Machine-learning estimates, not calculations

- rhombohedral GaF₃(0001) covered by trigonal CaMg₂Sb₂(0001): ML-predicted r2SCAN+rVV10 work of separation W_sep 2.04 J/m²
- tetragonal CoPt(001) covered by hexagonal Ti(0001): ML-predicted r2SCAN+rVV10 work of separation W_sep 6 J/m²
- cubic ScB₁₂(100) covered by cubic ZrMo₂(100): ML-predicted r2SCAN+rVV10 work of separation W_sep 5.85 J/m²
- orthorhombic HfSi(001) covered by α-Ga(111): ML-predicted r2SCAN+rVV10 work of separation W_sep 2.13 J/m²
- I41/amd Mo2N(001) on F-43m DyNiSb(100): ML-predicted r2SCAN+rVV10 (remark: this method failed a lab check: work of separation) work of separation W_sep 2.91 J/m²
- monoclinic Ga₂Se₃(010) covered by cubic AgCl(100): ML-predicted r2SCAN+rVV10 work of separation W_sep 0.68 J/m²
- CsCl-type TbZn(110) covered by fcc Rh(100): ML-predicted r2SCAN+rVV10 work of separation W_sep 4.47 J/m²
- P63/mmc Hf3Al3C5(0001) on P6/mmm VB2(10-12): ML-predicted r2SCAN+rVV10 work of separation W_sep 3.28 J/m²
- trigonal CaI₂(0001) covered by hexagonal Hf₅Ge₃(101̄1): ML-predicted r2SCAN+rVV10 (remark: this method failed a lab check: work of separation) work of separation W_sep 0.31 J/m²
- cubic PbSe(110) covered by D022 NbGa₃(101): ML-predicted r2SCAN+rVV10 (remark: this method failed a lab check: work of separation) work of separation W_sep 1.22 J/m²
- orthorhombic Zr₃AlN(001) covered by cubic TaC(100): ML-predicted r2SCAN+rVV10 work of separation W_sep 2.97 J/m²
- I-42d AgGaSe2(101) on R-3m GaGeTe(0001): ML-predicted r2SCAN+rVV10 work of separation W_sep 0.22 J/m²
- hexagonal Nb₂GaC(0001) covered by tetragonal Mo₅Ge₃(101): ML-predicted r2SCAN+rVV10 work of separation W_sep 4.45 J/m²
- P63/mcm Hf5Al3N(10-10) on Pm-3m TlBr(110): ML-predicted r2SCAN+rVV10 (remark: this method failed a lab check: work of separation) work of separation W_sep 0.9 J/m²
- cubic NbO(100) covered by cubic LuS(100): ML-predicted r2SCAN+rVV10 work of separation W_sep 1.79 J/m²
- hexagonal Hf(101̄0) covered by α-V₃S(110): ML-predicted r2SCAN+rVV10 work of separation W_sep 3.77 J/m²
- MAX-phase Ti₂AlN(0001) covered by tetragonal ZrSiS(001): ML-predicted r2SCAN+rVV10 work of separation W_sep 3.14 J/m²
- cubic InAs(100) covered by cubic YH₂(111): ML-predicted r2SCAN+rVV10 (remark: this method failed a lab check: work of separation) work of separation W_sep 1.44 J/m²
- cubic PbSe(110) covered by cubic MgSe₂(100): ML-predicted r2SCAN+rVV10 work of separation W_sep 0.4 J/m²
- hexagonal Nb₃Te₄(101̄0) covered by orthorhombic Ir₂Si(010): ML-predicted r2SCAN+rVV10 work of separation W_sep 2.05 J/m²
- P-6m2 WC(10-10) on Fddd Ag2SeO4(011): ML-predicted r2SCAN+rVV10 (remark: this method failed a lab check: work of separation) work of separation W_sep 1.15 J/m²
- fcc Rh(111) covered by rock-salt PaAs(100): ML-predicted r2SCAN+rVV10 work of separation W_sep 4.41 J/m²
- R-3c Ni3C(10-14) on Cmcm ScSi(010): ML-predicted r2SCAN+rVV10 work of separation W_sep 3.98 J/m²
- face-centered cubic Ag(111) covered by hcp Tl(0001): ML-predicted r2SCAN+rVV10 work of separation W_sep 1.41 J/m²